A fitted model's guesses (not calculations).

ML-r2SCAN run on orthorhombic Lu2Mn3O7 [Pnnm] finished: electronic part of the relative permittivity (ε_el) = 5.86
ML-r²SCAN+rVV10 run on amorphous SnInWSiOx (Sn:In:W:Si = 52:26:13:9) (remark: a learned potential made the glass) finished: E = 103 GPa
ML-r²SCAN+rVV10 run on Fm-3m Au(111) on P-3m1 La2O2S(0001), fit 2 (remark: this method failed a lab check) finished: work of separation (WoS) = 0.82 J/m²
ML-r2SCAN run on Pd3In gate electrode on a-HfO2, with 7 interfacial O atoms per nm² (remark: a learned potential made the glass) finished: unrelaxed work of separation = 2.93 J/m²